ML-HSE06 with spin–orbit coupling predicts that Cd0.3125Mg0.6875S/In0.5Al0.1875Ga0.3125P on AlAs(110) (remark: this method failed a lab check) has a VBO (Cd0.3125Mg0.6875S − In0.5Al0.1875Ga0.3125P) of -1.59 eV.
ML-HSE06 with spin–orbit coupling predicts that an AlAs1−xPx (x = 0.125)/GaAs1−xPx (x = 0.4375) heterostructure (substrate: InP(001)) (remark: this method failed a lab check) has a VBO (AlAs0.875P0.125 − GaAs0.5625P0.4375) of -0.51 eV.
ML-HSE06 with spin–orbit coupling gives an Al0.25Ga0.75As0.3125P0.6875/CdS heterostructure (substrate: GaAs(001)) (remark: this method failed a lab check) a VBO (Al0.25Ga0.75As0.3125P0.6875 − CdS) of 1.06 eV.
ML-HSE06 with spin–orbit coupling gives an InxAl1−xAs (x = 0.75)/In0.25Al0.75As0.25Sb0.75 heterostructure (substrate: InAs(110)) (remark: this method failed a lab check) a VBO (In0.75Al0.25As − In0.25Al0.75As0.25Sb0.75) of -0.32 eV.
ML-HSE06 with spin–orbit coupling gives a GaAs1−xSbx (x = 0.5)/GaAs heterostructure (substrate: In0.125Al0.875As(001)) (remark: this method failed a lab check) a VBO (GaAs0.5Sb0.5 − GaAs) of 0.53 eV.
ML-HSE06 with spin–orbit coupling gives an In0.625Al0.1875Ga0.1875As/InxGa1−xSb (x = 0.0625) heterostructure (substrate: GaSb(001)) (remark: this method failed a lab check) a VBO (In0.625Al0.1875Ga0.1875As − In0.0625Ga0.9375Sb) of -0.57 eV.
ML-HSE06 with spin–orbit coupling predicts that a GaAs1−xSbx (x = 0.9375)/In0.875Ga0.125As0.8125Sb0.1875 heterostructure (substrate: AlSb(001)) (remark: this method failed a lab check) has a VBO (GaAs0.0625Sb0.9375 − In0.875Ga0.125As0.8125Sb0.1875) of 0.38 eV.
ML-HSE06 with spin–orbit coupling predicts that an Al0.5Ga0.5As0.4375P0.5625/Si1−xGex (x = 0.84375) heterostructure (substrate: Si(110)) (remark: this method failed a lab check) has a VBO (Al0.5Ga0.5As0.4375P0.5625 − Si0.15625Ge0.84375) of -1.11 eV.
ML-HSE06 with spin–orbit coupling gives a GaAs1−xSbx (x = 0.125)/In0.1875Al0.75Ga0.0625As0.9375Sb0.0625 heterostructure (substrate: AlP0.75Sb0.25(001)) (remark: this method failed a lab check) a VBO (GaAs0.875Sb0.125 − In0.1875Al0.75Ga0.0625As0.9375Sb0.0625) of 0.42 eV.
ML-HSE06 with spin–orbit coupling predicts that an InxGa1−xAs (x = 0.3125)/In0.1875Al0.0625Ga0.75As0.375P0.625 heterostructure (substrate: GaAs0.875P0.125(110)) (remark: this method failed a lab check) has a VBO (In0.3125Ga0.6875As − In0.1875Al0.0625Ga0.75As0.375P0.625) of 0.50 eV.
ML-HSE06 with spin–orbit coupling predicts that an InP/MgSe heterostructure (substrate: In0.125Al0.875Sb(001)) (remark: this method failed a lab check) has a VBO (InP − MgSe) of 1.32 eV.
ML-HSE06 with spin–orbit coupling predicts that an InAs1−xSbx (x = 0.0625)/AlAs1−xSbx (x = 0.875) heterostructure (substrate: InAs0.625P0.375(001)) (remark: this method failed a lab check) has a VBO (InAs0.9375Sb0.0625 − AlAs0.125Sb0.875) of -0.08 eV.